| Formula | Space group | Method | Bare intraband plasma frequency ħω_p [eV] |
|---|---|---|---|
| Ra3RhN3 | Cmcm | ML-r2SCAN meta-GGA | 1.4 |
| Sc2IrSi | #11 | ML-r2SCAN meta-GGA | 3.3 |
| ScTaGe2 | Cmmm | ML-r2SCAN meta-GGA | 3.2 |
| Sc8TiNi2Hg2Pd11 | #1 | ML-r2SCAN meta-GGA | 3.3 |
| ZnCo6Ir24Ru6 | P4/mbm | ML-r2SCAN meta-GGA | 4.1 |
| CuSrCr4S8 | F-43m | ML-r2SCAN meta-GGA | 1.3 |
| HfIrAl2 | Cmcm | ML-r2SCAN meta-GGA | 4.3 |
| Sc3GeGa2 | P4/mmm | ML-r2SCAN meta-GGA | 3.9 |
| YCoIn4Ga | #6 | ML-r2SCAN meta-GGA | 3.7 |
| Mn5Si5Sn6Sb4 | #164 | ML-r2SCAN meta-GGA | 2.9 |
| ScTi2NiIr2Au3 | #38 | ML-r2SCAN meta-GGA | 2.9 |
| Cr4AgIn | P21/m | ML-r2SCAN meta-GGA | 2.2 |